A fitted model's guesses for real and hypothetical materials.

Calculations on Fr2CdTe2 [Ibam] with ML-r2SCAN+rVV10 yield a mean electron effective mass of 0.22 electron masses. With ML-r²SCAN, we obtain for RbLiZrO3 [Cmcm] a mean electron effective mass of 1.1 electron masses. Calculations on Ta12WO33 [C2] with ML-r²SCAN yield a mean electron effective mass of 1.0 electron masses. With ML-r2SCAN+rVV10, we obtain for Ca5As3H [P6_3/mcm] a mean electron effective mass of 1.2 electron masses. Calculations on Zn5In3Ga3Pb5F38 [C2/c] with ML-r²SCAN yield a mean electron effective mass of 1.2 electron masses. With ML-r²SCAN, we obtain for SrHfGe4B2O14 [C2] a mean electron effective mass of 0.5 electron masses. With ML-r²SCAN, we obtain for AgPdSbS3 [P212121] a mean electron effective mass of 0.8 electron masses. With ML-HSE06 + SOC, we obtain for RbNiPaTe3 [P21/m] a mean electron effective mass of 10 electron masses. Calculations on TiGeO4 [Pmma] with ML-r2SCAN+U yield a mean electron effective mass of 0.9 electron masses. With ML-r²SCAN, we obtain for RbNa(OH)2 [I4/mcm] a mean electron effective mass of 0.4 electron masses. Calculations on NaCaRhF6 [P312] with ML-r²SCAN yield a mean electron effective mass of 15 electron masses. With ML-r2SCAN+rVV10, we obtain for Cs2CaSe2 [Ibam] a mean electron effective mass of 0.3 electron masses. With ML-r2SCAN+rVV10, we obtain for GeSe2F [P-1] a mean electron effective mass of 0.5 electron masses. With ML-r²SCAN, we obtain for RuAsS [P2_1/c] a mean electron effective mass of 1.6 electron masses. With ML-r2SCAN+rVV10, we obtain for GaAsS4 [C2/m] a mean electron effective mass of 0.4 electron masses. With ML-r²SCAN, we obtain for Rb2CeHgO4 [P2/m] a mean electron effective mass of 19 electron masses.